1. ZrVSi/GaN(000-1) interface: ML-r2SCAN with HSE06 band edges (remark: this method failed a lab check) electron injection barrier 0.90 eV
2. Ta3Ga2 (space group P4132): ML-DFT (r2SCAN) bulk modulus B 197 GPa
3. film of InP(110) on SrTiO3(110), lattice match 2: ML-r2SCAN+rVV10 with HSE06 band edges VBO (InP − SrTiO3) 2.53 eV
4. TaIr3/AlGaAs2(110) interface: ML-DFT (r2SCAN) interface energy per unit area 1.20 J/m2
5. monoclinic MgIn3SnP5 (space group No. 4): ML-hybrid DFT (HSE06) estimated E_gap 1.73 eV
6. tetragonal LiAg4Be7In4Te16 (space group No. 82): ML-HSEsol estimated E_gap 0.00 eV
7. HfB2/InAlP2(001) interface: ML-DFT (r2SCAN) interface energy per unit area 1.52 J/m2
8. GaAsSb (Sb content 37.5%)/In0.0625Al0.9375As0.625P0.375 heterojunction, pseudomorphic on GaAs(001): ML-HSE06 + SOC (remark: this method failed a lab check) VBO (GaAs0.625Sb0.375 − In0.0625Al0.9375As0.625P0.375) 1.24 eV
9. monoclinic LaAcAl2O6 (space group No. 7): ML-hybrid DFT (HSE06) high-frequency dielectric constant ε_∞ 4.07
10. amorphous Sb20As45Te35: an ML model of a learned potential density (d) 5.56 g cm⁻³
11. orthorhombic Zr3GeN (space group No. 63), (100) surface plane: ML-DFT (r2SCAN) electron work function 3.28 eV
12. triclinic RbTi2O4 (space group No. 2), (031) surface plane: ML-DFT (r2SCAN) surface energy γ 0.55 J/m2
13. Mn2NiRh5B2 (space group R-3m): ML-DFT (r2SCAN) intraband plasma frequency 3.34 eV
14. amorphous 81.8GeO2-10.5Lu2O3-7.7SiO2 (mol%): ML-r2SCAN+rVV10 (remark: a learned potential made the glass) Young's modulus of elasticity 64 GPa
15. orthorhombic ReIrGa (space group No. 62): ML-DFT (PBEsol) elastic shear modulus 91 GPa
16. V3Zr (space group Imm2): ML-DFT (r2SCAN) estimated E_gap 0.00 eV
17. trigonal Li3CeSb2 (space group No. 164): ML-DFT (r2SCAN) (remark: without LO-TO splitting) top zone-centre optical mode 366 cm^-1
18. Al(111)/Cu3TaTe4(110) contact: ML-r2SCAN+rVV10 with HSE06 band edges (remark: this method failed a lab check) electron injection barrier 0.77 eV
19. monoclinic IrSiS (space group No. 14), P(S), in the growth that favours it most: ML-r2SCAN with HSE06 band edges (remark: further charges may be stable) defect formation energy at mid-gap 0.90 eV
20. monoclinic NaFeS2 (space group No. 12), (001) surface plane: ML-RPBE C adsorption energy (RPBE) 4.46 eV
21. amorphous 45Sc2O3-47.3SiO2-3.8Al2O3-3.8Y2O3 (mol%): ML-DFT (r2SCAN) (remark: a learned potential made the glass) formation energy per atom (ΔE_f) -3.40 eV/atom
22. TaMoN/ZnO(10-10) interface: ML-r2SCAN with HSE06 band edges (remark: this method failed a lab check) electron injection barrier -0.15 eV
23. K6SrTiGe2O10 (space group R-3), temperature: 300: ML-r2SCAN+rVV10 mean κ_lat at room temperature with no phonon–isotope scattering (r2SCAN phonon BTE) 1.35 W/m-K
24. orthorhombic BiOI (space group No. 55), (211) surface plane: an ML model of the study of adsorption in HSE06 (starting from r2SCAN+rVV10's structures) energy of adsorption of CO from the Heyd–Scuseria–Ernzerhof (HSE06) functional -0.20 eV